Fr2NaCaF6 (space group I4/m, tetragonal)
functional: ML-r2SCAN meta-GGA
spectral position of the reflectivity minimum: 567 nm